Estimates, from a fitted model

We study LaCoAl₂, whose ML-estimated elastic modulus E is 91 GPa.

We study CuGe12, whose ML-estimated elastic modulus E is 67 GPa.